| Formula | Symmetry | Theory | Elastic constant C11 [GPa] |
|---|---|---|---|
| TaBi₂O₅ | P1̄, No. 2 | ML-r²SCAN | 144 |
| Si₄H₄BrRbN₂O₃ | P2₁/c, No. 14 | ML-r²SCAN+rVV10 | 54 |
| Al₂V₅P | I4/mcm, No. 140 | ML-r²SCAN | 326 |
| Er2SnSe4 | R-3m | ML-r²SCAN+rVV10 | 89 |
| RbSb₂O₈P | C2/c, No. 15 | ML-r²SCAN | 146 |
| ordered Cd₀.₅Zn₀.₅S | P4̄m2, No. 115 | ML-r²SCAN | 106 |
| Al2GaFe(CO3)4 | P-1 | ML-r²SCAN+U | 307 |
| Ni₃Pd₄Si₂ | P3̄m1, No. 164 | ML-r²SCAN | 292 |